ML estimates (not first-principles results).

ML-r2SCAN+rVV10 predicts that a Ba(110)/Al-terminated Ti2AlN(0001) stack (remark: this method failed a lab check) has an equilibrium wetting angle θeq of 0 °.
ML-r2SCAN+rVV10 predicts that Ca(111) on Pt2Si(100) (ThH2 structure) (remark: this method failed a lab check) has an equilibrium wetting angle θeq of 0 °.
ML-r2SCAN+rVV10 gives a Li(110)/AlF3(10−10) stack (remark: this method failed a lab check) an equilibrium wetting angle θeq of 38 °.
ML-r2SCAN+rVV10 gives a Rh(001)/LaPO4(010) stack (remark: this method failed a lab check) an equilibrium wetting angle θeq of 136 °.
ML-r2SCAN+rVV10 predicts that a Cu(001)/Ta2Si(112) stack (remark: this method failed a lab check) has an equilibrium wetting angle θeq of 34 °.
ML-r2SCAN+rVV10 predicts that a Mo(110)/HfSi(210) stack (remark: this method failed a lab check) has an equilibrium wetting angle θeq of 77 °.
ML-r2SCAN+rVV10 predicts that a Tl(0001)/RuB2(110) stack (remark: this method failed a lab check) has an equilibrium wetting angle θeq of 0 °.
ML-r2SCAN+rVV10 predicts that a Mo(110)/W2B(101) stack (remark: this method failed a lab check) has an equilibrium wetting angle θeq of 54 °.
ML-r2SCAN+rVV10 gives Au(001) on ZnGa2O4(001) (spinel structure) (remark: this method failed a lab check) an equilibrium wetting angle θeq of 107 °.
ML-r2SCAN+rVV10 gives a Na(110)/CeO2(111) stack (remark: this method failed a lab check) an equilibrium wetting angle θeq of 0 °.
ML-r2SCAN+rVV10 predicts that an Ir(001)/GaPO4(01−12) stack (remark: this method failed a lab check) has an equilibrium wetting angle θeq of 132 °.
ML-r2SCAN+rVV10 predicts that Pt(001) on Ta-ended Ta2N(10−11) (ε-Fe2N structure) (remark: this method failed a lab check) has an equilibrium wetting angle θeq of 2 °.
ML-r2SCAN+rVV10 predicts that an Al(111)/NiSi2(110) stack (remark: this method failed a lab check) has an equilibrium wetting angle θeq of 12 °.
ML-r2SCAN+rVV10 gives a V(110)/B-terminated ScB2(11−21) stack (remark: this method failed a lab check) an equilibrium wetting angle θeq of 33 °.
ML-r2SCAN+rVV10 predicts that a Nb(110)/RuSi(110) stack (remark: this method failed a lab check) has an equilibrium wetting angle θeq of 39 °.
ML-r2SCAN+rVV10 gives a Sb(0001)/YB2(10−11) stack (remark: this method failed a lab check) an equilibrium wetting angle θeq of 0 °.
ML-r2SCAN+rVV10 gives a Sn(100)/CaTiO3(001) stack (remark: this method failed a lab check) an equilibrium wetting angle θeq of 88 °.
ML-r2SCAN+rVV10 gives an Au(111)/Ti-terminated CaTiO3(010) stack (remark: this method failed a lab check) an equilibrium wetting angle θeq of 109 °.
ML-r2SCAN+rVV10 gives a K(110)/Al-terminated LiAlO2(101) stack (remark: this method failed a lab check) an equilibrium wetting angle θeq of 0 °.
ML-r2SCAN+rVV10 predicts that Ru(0001) on Al-ended Nb2AlC(0001) (211 MAX structure) (remark: this method failed a lab check) has an equilibrium wetting angle θeq of 61 °.
ML-r2SCAN+rVV10 predicts that an Ag(001)/LiGaO2(100) stack (remark: this method failed a lab check) has an equilibrium wetting angle θeq of 89 °.
ML-r2SCAN+rVV10 predicts that an Os(0001)/Sr-terminated SrHfO3(010) stack (remark: this method failed a lab check) has an equilibrium wetting angle θeq of 138 °.
ML-r2SCAN+rVV10 predicts that a Bi(0001)/Ta3N5(011) stack (remark: this method failed a lab check) has an equilibrium wetting angle θeq of 64 °.
ML-r2SCAN+rVV10 predicts that a Sr(001)/LiNbO3(11−20) stack (remark: this method failed a lab check) has an equilibrium wetting angle θeq of 0 °.
ML-r2SCAN+rVV10 gives RuAl(110) on V-ended VB2(0001) (aluminium diboride structure) (remark: this method failed a lab check) an equilibrium wetting angle θeq of 17 °.
ML-r2SCAN+rVV10 gives a Pt(111)/anatase-type TiO2(101) stack (remark: this method failed a lab check) an equilibrium wetting angle θeq of 127 °.
ML-r2SCAN+rVV10 gives a Cu3Au(111)/Ta3N5(011) stack (remark: this method failed a lab check) an equilibrium wetting angle θeq of 102 °.
ML-r2SCAN+rVV10 gives an Ag(111)/YOF(0001) stack (remark: this method failed a lab check) an equilibrium wetting angle θeq of 131 °.
ML-r2SCAN+rVV10 gives Ta(110) on La-ended La2SiO5(010) (X1 oxyorthosilicate structure) (remark: this method failed a lab check) an equilibrium wetting angle θeq of 119 °.
ML-r2SCAN+rVV10 predicts that Cu(001) on Na2O(110) (antifluorite structure) (remark: this method failed a lab check) has an equilibrium wetting angle θeq of 116 °.
ML-r2SCAN+rVV10 predicts that a W(110)/LiNbO3(11−20) stack (remark: this method failed a lab check) has an equilibrium wetting angle θeq of 116 °.
ML-r2SCAN+rVV10 gives a CuZn(110)/KCl(001) stack (remark: this method failed a lab check) an equilibrium wetting angle θeq of 145 °.